YPb3–AlGaN2(0001) interface
functional: ML-r²SCAN with HSE06 band edges
remark: this method failed a lab check
electron barrier: 1.83 eV

YZn–GaN(10-10) interface
functional: ML-r²SCAN with HSE06 band edges
remark: this method failed a lab check
electron barrier: 0.88 eV

YPt3–CdS(0001) interface
functional: ML-r²SCAN with HSE06 band edges
remark: this method failed a lab check
electron barrier: -0.12 eV

NbH2 on diamond(001)
functional: ML-r²SCAN with HSE06 band edges
remark: this method failed a lab check
electron barrier: 4.18 eV

Hf2Ni–AlGaN2(10-10) interface
functional: ML-r²SCAN with HSE06 band edges
remark: this method failed a lab check
electron barrier: 1.39 eV

HfSn on Si(110), with segregated Te
functional: ML-r²SCAN with HSE06 band edges
remark: this method failed a lab check
electron barrier: 0.17 eV

NbSn2 on AlN(0001)
functional: ML-r²SCAN with HSE06 band edges
remark: this method failed a lab check
electron barrier: 1.85 eV

Mg2Cu on GaP(110)
functional: ML-r²SCAN with HSE06 band edges
remark: this method failed a lab check
electron barrier: 1.22 eV

TaAl3 on SiGe(110)
functional: ML-r²SCAN with HSE06 band edges
remark: this method failed a lab check
electron barrier: 0.61 eV

AuZn–4H-SiC(000-1) interface
functional: ML-r²SCAN with HSE06 band edges
remark: this method failed a lab check
electron barrier: 2.59 eV

Y5Ge3 on InAlAs2(001)
functional: ML-r²SCAN with HSE06 band edges
remark: this method failed a lab check
electron barrier: 0.22 eV

LaZn4–BeTe(001) interface
functional: ML-r²SCAN with HSE06 band edges
remark: this method failed a lab check
electron barrier: 1.43 eV

ScAs–InGaAs2(110) interface
functional: ML-r²SCAN with HSE06 band edges
remark: this method failed a lab check
electron barrier: 0.01 eV

TiB–Si(001) interface
functional: ML-r²SCAN with HSE06 band edges
remark: this method failed a lab check
electron barrier: 0.35 eV

YB12–InGaAs2(001) interface
functional: ML-r²SCAN with HSE06 band edges
remark: this method failed a lab check
electron barrier: -0.17 eV

WGe2–6H-SiC(000-1) interface
functional: ML-r²SCAN with HSE06 band edges
remark: this method failed a lab check
electron barrier: 1.45 eV